Estimated by a model fitted to DFT

compound, theory, interfacial work of separation [J m⁻²]
cubic AuZn(100)/cubic Pd16S7(110) interface, ML-predicted r2SCAN+rVV10, 3.12
I4/mcm W5Si3(100) on P4/nmm TaMoN(001), ML-predicted r2SCAN+rVV10, 1.85